Cr10Pt3Rh3 in Cmcm, #63; ML-r²SCAN; ΔHf -0.16 eV per atom
Ba2S4Sn in Ama2, #40; ML-r2SCAN+rVV10; ΔHf -1.70 eV per atom
As2B6TiV2 in Cmmm, #65; ML-r²SCAN; ΔHf -0.58 eV per atom
Y3AgTe in C2/m; ML-r2SCAN+rVV10; ΔHf -0.73 eV per atom
Au3N3Nb4Sc2 in C2/c, #15; ML-r²SCAN; ΔHf -1.04 eV per atom
AuInPtRh in F-43m, #216; ML-r²SCAN; ΔHf -0.28 eV per atom
BF10Mn2Sc in C2/c, #15; ML-r2SCAN+U; ΔHf -3.36 eV per atom
CoTa4Te4 in C2/c; ML-r²SCAN; ΔHf -0.37 eV per atom
Mg4Mn2Sn3Br18 in P-1; ML-r2SCAN+rVV10; ΔHf -1.29 eV per atom
Sc2PtSi3 in P21/m; ML-r²SCAN; ΔHf -0.88 eV per atom
Cl5I2Mn2Rb3 in Pmn21, #31; ML-r2SCAN+U+rVV10; ΔHf -1.77 eV per atom
GdF3 in Pa-3; ML-r2SCAN+rVV10; ΔHf -3.92 eV per atom